β-Ga2O3(001) covered by Fe | ML-r²SCAN | interface energy: 3.71 J/m²
CuZn on Si(001), with segregated Ti | ML-r²SCAN | interface energy: 0.80 J/m²
6H-SiC(000-1) covered by ScAu | ML-r²SCAN | interface energy: 1.49 J/m²
β-Ga2O3(100) covered by NbPd3 | ML-r²SCAN | interface energy: 0.92 J/m²
CoSn2 on diamond(110) | ML-r²SCAN | interface energy: 3.98 J/m²
c-BN(110) covered by AuCu3 | ML-r²SCAN | interface energy: 3.85 J/m²
diamond(111) covered by Mg5Ga2 | ML-r²SCAN | interface energy: 3.09 J/m²
3C-SiC(001) covered by Au2Pb | ML-r²SCAN | interface energy: 1.13 J/m²
H-terminated diamond(001) covered by ScP | ML-r²SCAN | interface energy: 1.74 J/m²
Si(110) covered by FeAl, with As segregation | ML-r²SCAN | interface energy: 0.68 J/m²
4H-SiC(0001) covered by Ta2B | ML-r²SCAN | interface energy: 2.51 J/m²
InGaAs2(110) covered by Hf2Pd | ML-r²SCAN | interface energy: 0.20 J/m²
ZnO(10-10) covered by Fe3Pt | ML-r²SCAN | interface energy: 2.23 J/m²
β-Ga2O3(001) covered by YIn3 | ML-r²SCAN | interface energy: -1.80 J/m²
O-terminated diamond(110) covered by W5Si3 | ML-r²SCAN | interface energy: -1.60 J/m²
AlAs(001) covered by Cr3Ge | ML-r²SCAN | interface energy: 1.88 J/m²